We used a machine-learned model to estimate what the named method would give for every value below; these are not calculations or measurements. Some random noise has been added.

ML-r2SCAN relaxed film-substrate work of separation for V(110) in contact with LiTaO3(10-10) (lithium niobate structure) across an interface containing O impurities at 1.3e15 cm⁻² (remark: not checked against measurements): 0.5 J/m².
Result for the interface between Ag(111) and MoB(112) (α-MoB structure) containing S impurities at 8.7e14 cm⁻² (remark: this method has passed no lab check, and failed one on pairs that react), ML-r2SCAN+rVV10 level, work of separation (relaxed separated slabs minus the joined interface, per unit area, with the impurity on its preferred side): 0.9 J/m².
Our ML-r2SCAN estimate of the relaxed work of adhesion for an interface holding B at a dose of 2.1e14 cm^-2 between Ir(001) and scheelite-type LiYF4(112) (remark: not checked against measurements) is 0.4 J/m².
In the case of a film of Ag(111) on delafossite-type PdCoO2(01-12) with 3.5 atoms/nm² of H at the interface (remark: not checked against measurements), the relaxed work of separation (cost per unit area of detaching the film, with the impurity on the more favourable face) from ML-r2SCAN is 1.09 J/m2.
For RuAl(110) on orthorhombic perovskite-type YAlO3(100) with 9.2e14 Cl atoms per square centimetre trapped beneath the film (remark: this method failed a lab check: a work of adhesion's change between two substrates), we find the ML-r2SCAN+rVV10 work of separation (relaxed separated slabs minus the joined interface, per unit area, with the impurity on its preferred side) to be 0.5 J/m2.
In the case of an overlayer of Al(111) on TiSi2(010) (C49 structure) with F impurities at 1.3e15 cm⁻² at the buried interface (remark: this method has passed no lab check, and failed one on pairs that react), the relaxed film-substrate work of separation from ML-r2SCAN+rVV10 is 0.6 J/m².
